Neural-network predictions for real and hypothetical materials

According to ML-HSE, the (010) facet of BaMnF₄ (barium manganese tetrafluoride) in Cmc2₁ (from the bulk band edges) has a VBM depth below vacuum of 6.54 eV.
At the ML-HSE06 + SOC level, the interface of GaAsP (P fraction 0.375) with GaAsP (P fraction 0.3125) grown on GaAs(001) (remark: this method failed a lab check) shows a conduction band offset Ec(GaAs₀.₆₈₇₅P₀.₃₁₂₅) − Ec(GaAs₀.₆₂₅P₀.₃₇₅) of -0.04 eV.
At the ML-r2SCAN with HSE06 band edges level, oxygen substituting for nitrogen in Mg₃N₂ (trimagnesium dinitride) in Ia-3 (at the chemical potential limit most favorable to the defect) (remark: further charges may be stable) shows a defect formation enthalpy with the Fermi energy at midgap of -0.46 eV.
According to ML-r2SCAN with hybrid band edges, a-B₀.₆Al₀.₄O₁.₅ on ML MoS₂ (remark: a learned potential made the glass; this method failed a lab check) has an electron tunneling barrier of 2.99 eV.
According to ML-r2SCAN and r2SCAN+rVV10, LiUO₃Cl in Imma has an ε∞ of 3.71.
At the ML-RPBE level, the NiPd₆Te (110) surface in Fm-3m shows a DFT (RPBE) adsorption energy for C* of 2.02 eV.
At the ML-r²SCAN level, SrCuIr₂Ga₄ in R-3m shows a bare plasma frequency ωpl of 4.84 eV.
At the ML-r2SCAN+rVV10 level, AsRuC₂O₆ in Pmna shows a formation enthalpy of -1.13 eV atom⁻¹.